Machine-learning estimates for known or invented materials (not simulated directly)

According to ML-r²SCAN+rVV10, Pm-3m TbMg(100) on Pm-3m LaSn3(100) has a work function of TbMg minus that of LaSn3 of -1.4 eV.

According to ML-r²SCAN, Li4RhF7 [P42] has a r2SCAN Eg w/o SOC of 2.6 eV.